# Estimates from a network trained on simulations for possibly hypothetical materials (not first-principles results)

Within ML-r²SCAN+rVV10, Nb<sub>2</sub>O<sub>5</sub> (100) (B-type pentoxide structure) with a NiAl (110) overlayer (remark: this method failed a lab check) is found to have a contact angle (CA) of 120 degrees.
Ti<sub>2</sub>N (111) (anti-rutile structure) with a CoAl (110) overlayer was studied in ML-r²SCAN+rVV10 (remark: this method failed a lab check), where its contact angle (CA) equals 81 degrees.
SnO (001) (litharge structure) with an Au (111) overlayer was studied in ML-r²SCAN+rVV10 (remark: this method failed a lab check), where its contact angle (CA) equals 100 degrees.
Within ML-r²SCAN+rVV10, NaTaO<sub>3</sub> (001) (orthorhombic perovskite structure) with a Sn (100) overlayer (remark: this method failed a lab check) is found to have a contact angle (CA) of 98 degrees.